MgSTe (12.5% Te)/ZnSeTe (18.75% Te) heterojunction, strained to InP (001) by ML-HSE06 + spin-orbit coupling (remark: this method failed a lab check) => Ev(MgS0.875Te0.125) - Ev(ZnSe0.8125Te0.1875) -1.0 eV
AlAs/Al0.3125Ga0.6875As0.875Sb0.125 on GaAs(001) by ML-HSE06 + spin-orbit coupling (remark: this method failed a lab check) => Ev(AlAs) - Ev(Al0.3125Ga0.6875As0.875Sb0.125) -0.7 eV
AlGaAs (31.25% Al)/AlGaSb (43.75% Al) heterojunction, strained to InP (001) by ML-HSE06 + spin-orbit coupling (remark: this method failed a lab check) => Ev(Al0.3125Ga0.6875As) - Ev(Al0.4375Ga0.5625Sb) -0.7 eV
In0.375Al0.375Ga0.25N/InGaN (12.5% In) heterojunction, strained to GaN (10−10) by ML-HSE06 + spin-orbit coupling (remark: this method failed a lab check) => Ev(In0.375Al0.375Ga0.25N) - Ev(In0.125Ga0.875N) 0.0 eV